Estimates, from a fitted model

# ML-estimated thermal conductivity κ [W/(m K)]; ML-estimated Debye temperature [K]; ML-estimated hardness [GPa]
Si₂.₈Ge₀.₂N₃.₇₁O₀.₂₂, 22.7, 880, 24.2
TbP₃, 3.25, 340, 6.3
CsRe₆Cl₃O₈, 2.83, 220, 5.7
Er₃CuH₁₁, 6.1, 410, 4.85
AlTaPbO₅, 2.00, 370, 6.6
Mn₄S, 4.26, 390, 5.5
Mg2Ge0.29Si0.71, 4.00, 540, 5.4
Zr₃Ru₃Sn₃.₉P₀.₁, 3.85, 300, 6.4
Ho₁.₉₆Ni₀.₀₄O₃, 7.1, 400, 9.1
Zn₈O₀.₄Se₆.₆S, 4.07, 280, 1.90
Ti₂Nb₄H₂O₁₅, 1.80, 500, 7.3
Nd₂Si₂S₇, 1.00, 290, 3.03
Mn₀.₆₈Cd₀.₃₂PSe₃, 2.80, 190, 1.83
Ba₄TiSb₄, 0.89, 180, 2.22
ScNiP, 6.8, 530, 8.2
Li3Al3P4S16, 2.21, 290, 2.56
Y0.11Al0.89N, 5.9, 780, 16.8
K₂In₃Te₃Pd₃Se₂, 1.03, 160, 1.67
CuSmSCl₂, 0.81, 240, 1.74
Ca₂Ti₂Ga₂Se₉, 0.86, 230, 2.62
B4MoPd2C5, 22.7, 580, 15.2
Sb₀.₂Ir₀.₈O₂, 40.4, 430, 16.4
LiY0.6Lu0.4F4, 4.26, 390, 2.61
La₄S₃NCl₃, 1.42, 250, 2.93